Surrogate-model predictions

[ML-r²SCAN+rVV10] Ir(111) on a Ta3N5(011) substrate (remark: this method failed its lab check): work of separation (WoS) = 1.92 J m⁻²
[ML-r²SCAN+rVV10] P6222 NbSi2(10-10) on Im-3 IrSb3(110) (remark: this method failed a lab check: work of separation): work of interfacial separation = 2.69 J m⁻²
[ML-r²SCAN+rVV10] Y2C(0001) [R-3m]/Nd2O2Se(0001) [P-3m1] (remark: this method failed a lab check: work of separation): work of interfacial separation = 1.55 J m⁻²
[ML-r²SCAN+rVV10] ZnSnSb2(110) [I-42d]/BN(0001) [P63/mmc]: work of interfacial separation = 0.26 J m⁻²